Machine-learning estimates, not calculations

formula, system, theory, remark, result
polar orthorhombic HfO2, nearest-neighbor pair of a Sc_Hf substitution and N substituting for O, ML-HSE06, shallow levels aren't counted, E(+4/+3) − E_VBM 1.22 eV
2H-AlN, Mn on Al's site next to W on Al's site, ML-estimated HSE06, shallow levels aren't counted, thermodynamic +1/0 level above the valence band 3.05 eV
monoclinic Ga2O3, S_O-Cr_i complex, ML-HSE06, shallow levels aren't counted, transition level above valence band (+2/+1) 2.78 eV
3C-SiC, phosphorus substituting for silicon paired with the silicon vacancy, surrogate HSE06, shallow levels aren't counted, 0/-1 charge-state transition energy above the VBM 1.93 eV